## SrNiCu in P6_3/mmc
ML-DFT-r2SCAN results
solar absorptance of an opaque sample: 45 %

## Fr2KAmRhF8 in P-1
ML-DFT-r2SCAN results
κ_min: 0.46 W/(m K)

## NiSnGe2H6F6 in R-3, at 300 K
ML-r²SCAN+U results
4ph percentage of the scattering rate of heat-carrying modes: 21

## Zr2VGaN in P4/mmm
ML-DFT-r2SCAN results
ε″ (interband, 0.5 eV): 36

## Ac2Zn2SbAsO2 in P4mm
ML-DFT-r2SCAN results
energy offset between the first and second valence bands: 0.00 eV

## PdAs2S4 in C2/c, at 300 K
ML-r²SCAN+rVV10 results
frequency below which phonons contribute 50% of κL: 38 1/cm

## Cs5AuI4 in I4/m
ML-r²SCAN+rVV10 shifted to the HSE06 gap results
direct optical absorption onset E_onset at 1 μm⁻¹: 4.1 eV

## ZnCuF5 in Immm
ML-DFT-r2SCAN results
mean polar LO phonon energy: 43 meV

## Fe3InB2 in R-3m
ML-DFT-r2SCAN results
solar absorptance of an opaque sample: 47 %

## GdCoTeO6 in P-31c
ML-r²SCAN+U shifted to the HSE06 gap results
photovoltaic efficiency limit of a 0.5 μm film from direct optical transitions: 0 %

## SrMn12Fe7O32 in Pna21
ML-r²SCAN+U and PBEsol+U results
integrated intensity of the strongest infrared absorption band: 4342 km/mol

## CsInF4 in Pnma
ML-DFT-r2SCAN results
vibrational Helmholtz energy A_vib at 600 K: -149 meV/atom

## ZnAs4P2O12 in C2/m
ML-DFT-r2SCAN results
energy difference between the first and second conduction bands: 0.2 eV

## Re2SeS3 in P-1
ML-r²SCAN+rVV10 results
spin-orbit-corrected cohesive energy E_coh: 5.2 eV/atom

## La3CdMoN4 in Cmc2_1
ML-DFT-r2SCAN results
Young modulus: 134 GPa

## PbGeSe4 in P-42c
ML-DFT-r2SCAN results
r2SCAN band gap without spin-orbit coupling: 0.5 eV